Estimates, from a fitted model

ML-estimated modulus of compression [GPa]:
Fe<sub>0.56</sub>Sn<sub>0.44</sub> intermetallic, 88
Pna21 RbZrSbO5, 99
KFeSi3S8, 27.1
yttrium carbide (Y<sub>4</sub>C<sub>7</sub>) (P2<sub>1</sub>/c, #14), 115
P<sub>4</sub>H<sub>4</sub>NClO<sub>6</sub>, 18.0
terbium cobalt arsenide (Tb<sub>3</sub>Co<sub>2</sub>As<sub>5</sub>), 97
AlSb<sub>0.8</sub>As<sub>0.2</sub>, 60
K<sub>1.88</sub>Na<sub>0.12</sub>ZnC<sub>2</sub>O<sub>6</sub>, 47.2